Provenance: each value below was estimated by a machine-learned model emulating the named method, and none was calculated or measured. Some random noise has been added.

For an extra Sc atom between lattice sites next to Sr substituting for Y in Y2O3 (Ia-3), ML-HSE06 gives the pair binding energy (neutral charge states, negative if unbound) as 5.2 eV.
Within the ML-HSE06 approximation, the pair stabilization energy (energy saved by combining two neutral defects into a neutral complex) for F on the O sublattice and a single Cl interstitial in adjacent positions in the SnO2 (P42/mnm) lattice takes the value about 1.59 eV.
The ML-r2SCAN+rVV10 work of separation (relaxed separated slabs minus the joined interface, per unit area, with the impurity on its preferred side) for B-type pentoxide-type Nb2O5(111) coated with Mo(110), with F impurities at 6.9e14 cm⁻² at the boundary (remark: this method failed a lab check: a work of adhesion's change between two substrates) is 1.0 J/m².
What does ML-HSE06 give for the pair binding energy of the nearest-neighbour configuration of Cr occupying one Ge site and Be substituting for Ge in SiGe, ordered as zinc blende (the real alloy is random) (remark: all defects neutral)? about 0.5 eV.
Result for interstitial Zr at the junction of Zr6FeAl2 (relaxed from COD 8104156) and Si(001) (remark: an idealized interface), ML-r2SCAN level, bulk-to-interface transfer energy (dopant energy at the best interface site minus that in the semiconductor): -2.3 eV.
Going by ML-HSE06, the incremental binding energy (separate cluster and interstitial minus the combined complex, all neutral) for a vacancy whose nearest neighbours include four Mg in Ge (Fd-3m) with one S atom in an interstitial position attached should be 5.31 eV.
The ML-HSE06 prediction for the binding energy of Al occupying one Si site in the first coordination shell of interstitial Cu in SiGe (F-43m) (remark: all defects neutral) is 2.0 eV.
What does ML-HSE06 give for the binding energy (neutral pair relative to its separate neutral parts, positive if bound) of a defect pair in wurtzite ZnO with an interstitial Fe atom next to one Ni atom in an interstitial position? 1.41 eV.
ML-HSE06 | a pair of adjacent defects in diamond comprising Ba on a host lattice site and Pd substituting for C | pair stabilization energy (energy saved by combining two neutral defects into a neutral complex) | 1.1 eV
Within the ML-r2SCAN+rVV10 approximation, the relaxed separation work (lower of the values for leaving the impurity on the film or on the substrate) for a film of Ni(111) on TaN(001) (rock salt structure) with H at a coverage of 1/4 ML at the interface (remark: this method has passed no lab check, and failed one on pairs that react) takes the value 3.1 J/m2.
Method: ML-HSE06; property: pair binding energy (neutral charge states, negative if unbound); structure: the 1NN complex of one H atom in an interstitial position with a single Mo atom replacing Ge in GeO2 (P42/mnm); value: about 2.3 eV.
The ML-r2SCAN segregation energy for YGa (relaxed from COD 2310244) on Si(111) with an interstitial H atom at the interface (remark: an idealized interface) is -3.5 eV.
Within ML-r2SCAN, the solute segregation energy (energy with the dopant at its preferred interface site less that with it in the semiconductor) for the Nb5Si3/Ge(111) heterointerface hosting an extra Mo atom between lattice sites (remark: an idealized interface) comes to about -2.8 eV.
Entry for the interface between In(101) and B-ended VB2(0001) (aluminium diboride structure) containing Ti at an areal density of 7.2 nm^-2 (remark: this method has passed no lab check, and failed one on pairs that react): ML-r2SCAN+rVV10 work of separation = 2.7 J/m².
Note on the interface between Rh(111) and Hf-ended orthorhombic perovskite-type SrHfO3(101) containing 9.0e14 atoms/cm² of S (remark: this method failed a lab check: a work of adhesion's change between two substrates): relaxed work of separation (impurity left on the energetically preferred surface) with ML-r2SCAN+rVV10 is 0.5 J/m2.
Turning to the Pt3Sn(111)/O-ended PdCoO2(0001) (delafossite structure) junction incorporating 6.7e14 atoms/cm² of F (remark: this method has passed no lab check, and failed one on pairs that react), the ML-r2SCAN+rVV10 relaxed adhesion energy (work per area to split the interface, minimized over which surface keeps the impurity) amounts to 0.7 J/m2.
